{"compound": "orthorhombic Sr4MnRuO8", "space_group": "Cmmm, #65", "method": "ML-r2SCAN", "remark": "without LO-TO splitting", "top zone-centre optical mode [cm^-1]": 745}
{"compound": "cubic In7C", "space_group": "P-43m, #215", "method": "ML-r2SCAN", "remark": "without LO-TO splitting", "top zone-centre optical mode [cm^-1]": 464}
{"compound": "monoclinic CoTa2Cl10", "space_group": "Cc, #9", "method": "ML-r²SCAN+U+rVV10", "remark": "without LO-TO splitting", "top zone-centre optical mode [cm^-1]": 397}
{"compound": "triclinic MnInF3", "space_group": "P-1, #2", "method": "ML-r²SCAN+U+rVV10", "remark": "without LO-TO splitting", "top zone-centre optical mode [cm^-1]": 392}
{"compound": "rhombohedral MgGaZrN3", "space_group": "R3m, #160", "method": "ML-r²SCAN+rVV10", "remark": "without LO-TO splitting", "top zone-centre optical mode [cm^-1]": 713}
{"compound": "triclinic Ag3ClF3", "space_group": "P-1, #2", "method": "ML-r2SCAN", "remark": "without LO-TO splitting", "top zone-centre optical mode [cm^-1]": 366}
{"compound": "monoclinic Sr3Nb3InO12", "space_group": "Pm, #6", "method": "ML-r2SCAN", "remark": "without LO-TO splitting", "top zone-centre optical mode [cm^-1]": 862}
{"compound": "CoTlBr6", "space_group": "P-1", "method": "ML-r²SCAN+U", "remark": "without LO-TO splitting", "top zone-centre optical mode [cm^-1]": 246}
{"compound": "monoclinic CaTiO3", "space_group": "C2/c, #15", "method": "ML-r²SCANh", "remark": "without LO-TO splitting", "top zone-centre optical mode [cm^-1]": 871}
{"compound": "monoclinic Gd2SiO4Te", "space_group": "P2/m, #10", "method": "ML-r²SCANh", "remark": "without LO-TO splitting", "top zone-centre optical mode [cm^-1]": 988}
{"compound": "hexagonal Ca2NiB", "space_group": "P-6m2, #187", "method": "ML-r2SCAN", "remark": "without LO-TO splitting", "top zone-centre optical mode [cm^-1]": 704}
{"compound": "CsPaOSe2", "space_group": "P21/m", "method": "ML-r²SCAN+rVV10", "remark": "without LO-TO splitting", "top zone-centre optical mode [cm^-1]": 705}
{"compound": "triclinic Li2CaTeSe", "space_group": "P-1, #2", "method": "ML-r2SCAN", "remark": "without LO-TO splitting", "top zone-centre optical mode [cm^-1]": 348}
{"compound": "monoclinic Na3ZrNbSi3O12", "space_group": "Cc, #9", "method": "ML-HSE06", "remark": "without LO-TO splitting", "top zone-centre optical mode [cm^-1]": 1127}
{"compound": "orthorhombic SrZrGa2Si3N8", "space_group": "P2_12_12_1, #19", "method": "ML-r2SCAN", "remark": "without LO-TO splitting", "top zone-centre optical mode [cm^-1]": 1010}
{"compound": "monoclinic LiAlV3Ga3O11", "space_group": "P2/m, #10", "method": "ML-r²SCAN+U", "remark": "without LO-TO splitting", "top zone-centre optical mode [cm^-1]": 757}
{"compound": "Cu6Se3S", "space_group": "P21/c", "method": "ML-r²SCAN+rVV10", "remark": "without LO-TO splitting", "top zone-centre optical mode [cm^-1]": 323}
{"compound": "trigonal GaAl5O9", "space_group": "P-3, #147", "method": "ML-r²SCAN0", "remark": "without LO-TO splitting", "top zone-centre optical mode [cm^-1]": 852}
{"compound": "KAgHfS3", "space_group": "P21/m", "method": "ML-r²SCAN+rVV10", "remark": "without LO-TO splitting", "top zone-centre optical mode [cm^-1]": 328}
{"compound": "K2CuTaS4", "space_group": "Fddd", "method": "ML-HSEsol", "remark": "without LO-TO splitting", "top zone-centre optical mode [cm^-1]": 454}
{"compound": "SrSn(CO3)2", "space_group": "P-31c", "method": "ML-r²SCAN+U", "remark": "without LO-TO splitting", "top zone-centre optical mode [cm^-1]": 1461}
{"compound": "trigonal Be3Si4As8", "space_group": "P3_1, #144", "method": "ML-HSEsol", "remark": "without LO-TO splitting", "top zone-centre optical mode [cm^-1]": 567}
{"compound": "Y2TeS2", "space_group": "Immm", "method": "ML-r²SCAN+rVV10", "remark": "without LO-TO splitting", "top zone-centre optical mode [cm^-1]": 305}
{"compound": "FeF2", "space_group": "Pbcn", "method": "ML-r²SCAN+U", "remark": "without LO-TO splitting", "top zone-centre optical mode [cm^-1]": 491}